According to ML-r2SCAN meta-GGA, CuO6Ta2 (#60) (remark: without LO-TO splitting) has a highest zone-center phonon frequency of 900 cm-1. According to ML-r2SCAN0, Ba2Sr(BO3)2 (C2/c) (remark: without LO-TO splitting) has a highest zone-center phonon frequency of 1309 cm-1. At the ML-r2SCANh level, Ca6TaGa6Si4SbO28 (R3m) (remark: without LO-TO splitting) shows a highest zone-center phonon frequency of 1045 cm-1. At the ML-r2SCAN meta-GGA level, KLa3Au2O8 (Cmmm) (remark: without LO-TO splitting) shows a highest zone-center phonon frequency of 635 cm-1. At the ML-r2SCAN meta-GGA level, Cd6Co3CrMg11S23 (#166) (remark: without LO-TO splitting) shows a highest zone-center phonon frequency of 370 cm-1. According to ML-r2SCAN meta-GGA, CCaO5Te (#61) (remark: without LO-TO splitting) has a highest zone-center phonon frequency of 1526 cm-1. According to ML-r2SCAN+rVV10, CuSe2Tl3 (#167) (remark: without LO-TO splitting) has a highest zone-center phonon frequency of 211 cm-1. At the ML-r2SCAN meta-GGA level, Mn5Ag2 (Ibam) (remark: without LO-TO splitting) shows a highest zone-center phonon frequency of 246 cm-1. According to ML-r2SCAN+U, BNiO8V2 (#2) (remark: without LO-TO splitting) has a highest zone-center phonon frequency of 1086 cm-1. According to ML-r2SCAN+U, Bi2O12Re3 (#123) (remark: without LO-TO splitting) has a highest zone-center phonon frequency of 892 cm-1. At the ML-r2SCAN meta-GGA level, N9OSi5Sm3 (#143) (remark: without LO-TO splitting) shows a highest zone-center phonon frequency of 1076 cm-1. According to ML-r2SCAN meta-GGA, CuAg2Ge2S6 (Cm) (remark: without LO-TO splitting) has a highest zone-center phonon frequency of 399 cm-1. According to ML-r2SCAN meta-GGA, B2NbNi (#62) (remark: without LO-TO splitting) has a highest zone-center phonon frequency of 767 cm-1. According to ML-PBE0, InLa2Mo3O11Sn (#2) (remark: without LO-TO splitting) has a highest zone-center phonon frequency of 697 cm-1. According to ML-r2SCAN+U, NiO11TaW3 (#194) (remark: without LO-TO splitting) has a highest zone-center phonon frequency of 915 cm-1. According to ML-r2SCAN+rVV10, Ag4Bi3CsI14 (#12) (remark: without LO-TO splitting) has a highest zone-center phonon frequency of 147 cm-1. At the ML-r2SCAN+U level, FeMn2O6Sb (#14) (remark: without LO-TO splitting) shows a highest zone-center phonon frequency of 707 cm-1. According to ML-HSE06 hybrid DFT, Hf2TiO6 (P42/nmc) (remark: without LO-TO splitting) has a highest zone-center phonon frequency of 819 cm-1. According to ML-r2SCAN+rVV10, AlAs4LaLi6 (#216) (remark: without LO-TO splitting) has a highest zone-center phonon frequency of 419 cm-1. At the ML-r2SCAN+U level, Pb2MnUO6 (P21/c) (remark: without LO-TO splitting) shows a highest zone-center phonon frequency of 662 cm-1. According to ML-r2SCAN+rVV10, BaK2SnTe4 (#121) (remark: without LO-TO splitting) has a highest zone-center phonon frequency of 177 cm-1. According to ML-r2SCAN meta-GGA, BaLu2O4 (#227) (remark: without LO-TO splitting) has a highest zone-center phonon frequency of 585 cm-1. At the ML-r2SCANh level, CaO3Ti (#161) (remark: without LO-TO splitting) shows a highest zone-center phonon frequency of 828 cm-1. According to ML-r2SCAN+rVV10, Ca3MgSe4 (P4/mmm) (remark: without LO-TO splitting) has a highest zone-center phonon frequency of 252 cm-1. At the ML-r2SCAN meta-GGA level, Nb2Ni (#227) (remark: without LO-TO splitting) shows a highest zone-center phonon frequency of 304 cm-1. At the ML-r2SCANh level, Sc2Sn2O7 (Pmmn) (remark: without LO-TO splitting) shows a highest zone-center phonon frequency of 807 cm-1. According to ML-r2SCAN meta-GGA, C8IrRu3Zr12 (#156) (remark: without LO-TO splitting) has a highest zone-center phonon frequency of 610 cm-1. At the ML-HSE06 hybrid DFT level, Gd2GeMgO6 (#14) (remark: without LO-TO splitting) shows a highest zone-center phonon frequency of 697 cm-1. According to ML-r2SCAN+U, ZnInF5·2H2O (#74) (remark: without LO-TO splitting) has a highest zone-center phonon frequency of 3650 cm-1. According to ML-r2SCAN+rVV10, TaGa3B3SbAu7S17 (R3m) (remark: without LO-TO splitting) has a highest zone-center phonon frequency of 702 cm-1. According to ML-r2SCAN meta-GGA, PS2Zr3 (#194) (remark: without LO-TO splitting) has a highest zone-center phonon frequency of 377 cm-1. At the ML-r2SCAN meta-GGA level, CaAl4O7 (R3) (remark: without LO-TO splitting) shows a highest zone-center phonon frequency of 943 cm-1.